Estimated by a model fitted to DFT

| compound | space group | case | functional | remark | result |
|---|---|---|---|---|---|
| bulk 2H-WSe2 | - | B on W's site next to Nb on W's site | estimated HSE06 | shallow levels aren't counted | 0/-1 level below the conduction band minimum 1.24 eV |
| zinc-blende CdTe | - | F interstitial carrying total charge -1 | ML-HSE06 | - | migration barrier 0.89 eV |
| corundum (Al2O3) | - | complex of K at a site normally held by Al and a single Ti atom replacing Al at nearest-neighbour separation | estimated HSE06 | - | association energy for K_Al(+2) + Ti_Al(+1) → K_Al–Ti_Al(+3) -0.2 eV |
| quartz-type GeO2 | - | vacancy of Ge next to interstitial Co | ML-HSE06 | - | complex binding energy with E_F at mid-gap 3.45 eV |
| cassiterite (SnO2) | - | one Ti atom in place of a host Sn atom in the first coordination shell of one Ta atom in place of a host Sn atom | estimated HSE06 | - | complex binding energy, Ta_Sn(+1) + Ti_Sn(+1) → Ta_Sn–Ti_Sn(+2) -0.11 eV |
| ZrO2 | P21/c | Zr-site As with an adjacent Zr vacancy, q = -3, monoclinic | ML-HSE06 | - | long-range migration barrier 3.45 eV |
| ceria (CeO2) | Fm-3m | As at a site normally held by O with B on the Ce sublattice as its nearest neighbour | surrogate HSE06 | shallow levels aren't counted | transition level for 0/-2 relative to the VBM 2.38 eV |
| zircon-type HfSiO4 | - | Al on Si's site next to Zr on Si's site | estimated HSE06 | - | energy gain upon Al_Si(-1) + Zr_Si(-2) → Al_Si–Zr_Si(-3) -0.46 eV |